Surrogate-model predictions

surrogate r²SCAN+rVV10 run on R-3m Ba2NF(0001) on R-3m TlSbTe2(01-12) finished: interface separation energy = 0.45 J/m²
surrogate r²SCAN+rVV10 run on cubic ThGe(100) grown on tetragonal FePt(001) finished: interface separation energy = 3.48 J/m²
surrogate r²SCAN+rVV10 run on tetragonal MnIr(101) grown on cubic Ge(100) (remark: this method failed a lab check: work of separation) finished: interface separation energy = 2.73 J/m²
surrogate r²SCAN+rVV10 run on P6/mmm Li3N(11-20) on P4/nmm TmOI(001) finished: interface separation energy = 0.63 J/m²
surrogate r²SCAN+rVV10 run on cubic TaC(100) grown on tetragonal PbTiO3(100) (remark: this method failed a lab check: work of separation) finished: interface separation energy = 1.56 J/m²
surrogate r²SCAN+rVV10 run on tetragonal InGaAs2(100) [zincblende (110)] grown on trigonal BaMg2Bi2(0001) finished: interface separation energy = 0.79 J/m²
surrogate r²SCAN+rVV10 run on hexagonal Cr2AlC(0001) grown on cubic YMg(110) finished: interface separation energy = 3.35 J/m²
surrogate r²SCAN+rVV10 run on TiN(001) on a V-ended V2AlC(0001) substrate (remark: this method has passed no lab check, and failed one on pairs that react) finished: work of interfacial separation per unit area = 3.14 J/m²
surrogate r²SCAN+rVV10 run on cubic Pb(111) grown on trigonal Mg4Ta2O9(0001) (remark: this method failed a lab check: work of separation) finished: interface separation energy = 0.52 J/m²
surrogate r²SCAN+rVV10 run on cubic SrS(100) grown on orthorhombic PbBr2(100) finished: interface separation energy = 0.59 J/m²
surrogate r²SCAN+rVV10 run on P63/mmc Ti2GaN(0001) on Pm-3m SrTl(111) finished: interface separation energy = 2.63 J/m²
surrogate r²SCAN+rVV10 run on cubic Mo3Ge(111) grown on tetragonal In(101) finished: interface separation energy = 2.91 J/m²
surrogate r²SCAN+rVV10 run on orthorhombic TaB(001) grown on tetragonal BaNb4O6(100) finished: interface separation energy = 3.83 J/m²
surrogate r²SCAN+rVV10 run on tetragonal YSi2(001) grown on tetragonal AlInAs2(100) [zincblende (110)] (remark: this method failed a lab check: work of separation) finished: interface separation energy = 1.07 J/m²
surrogate r²SCAN+rVV10 run on tetragonal AgLaOS(001) grown on orthorhombic SrHfO3(010) finished: interface separation energy = 1.44 J/m²
surrogate r²SCAN+rVV10 run on rhombohedral CaPdF6(01-12) grown on orthorhombic BiTaO4(100) finished: interface separation energy = 0.89 J/m²
surrogate r²SCAN+rVV10 run on cubic Li2Te(111) grown on cubic CeO2(111) finished: interface separation energy = 0.68 J/m²
surrogate r²SCAN+rVV10 run on cubic HfRu(100) grown on tetragonal ZnF2(110) (remark: this method failed a lab check: work of separation) finished: interface separation energy = 2.91 J/m²
surrogate r²SCAN+rVV10 run on P-421c Pd4Se(110) on P63/mmc Dy(10-10) finished: interface separation energy = 4.24 J/m²
surrogate r²SCAN+rVV10 run on hexagonal Re(10-11) grown on hexagonal V2AlC(0001) finished: interface separation energy = 6.42 J/m²
surrogate r²SCAN+rVV10 run on I41/amd Sn(100) on Cmcm ScGe(111) finished: interface separation energy = 1.28 J/m²
surrogate r²SCAN+rVV10 run on tetragonal TaP(001) grown on trigonal BaMg2Sb2(0001) (remark: this method failed a lab check: work of separation) finished: interface separation energy = 2.17 J/m²
surrogate r²SCAN+rVV10 run on cubic YPd3(111) grown on TaN(10-11) (P-6m2) finished: interface separation energy = 3.57 J/m²
surrogate r²SCAN+rVV10 run on Pmmn Cu3Al(100) on P63/mmc Mo2GaC(0001) finished: interface separation energy = 4.38 J/m²
surrogate r²SCAN+rVV10 run on cubic TiRu(110) grown on cubic Y2O3(110) (remark: this method failed a lab check: work of separation) finished: interface separation energy = 1.81 J/m²
surrogate r²SCAN+rVV10 run on P63/mmc Dy(10-10) on P-6m2 WC(11-20) finished: interface separation energy = 3.73 J/m²
surrogate r²SCAN+rVV10 run on hexagonal TaS2(0001) grown on cubic Rb2O(100) (remark: this method failed a lab check: work of separation) finished: interface separation energy = 0.71 J/m²
surrogate r²SCAN+rVV10 run on orthorhombic LaAsTe(001) grown on trigonal CaZn2As2(10-11) finished: interface separation energy = 0.78 J/m²
surrogate r²SCAN+rVV10 run on W(110) (Im-3m) grown on cubic YbPd(111) finished: interface separation energy = 3.45 J/m²
surrogate r²SCAN+rVV10 run on I4/mmm Ca2ZnN2(001) on F-43m ScNiSb(110) finished: interface separation energy = 1.19 J/m²
surrogate r²SCAN+rVV10 run on tetragonal CuAl2(211) grown on cubic TmAu(100) finished: interface separation energy = 2.81 J/m²
surrogate r²SCAN+rVV10 run on cubic NdZn(111) grown on trigonal CaCd2Sb2(0001) (remark: this method failed a lab check: work of separation) finished: interface separation energy = 1.75 J/m²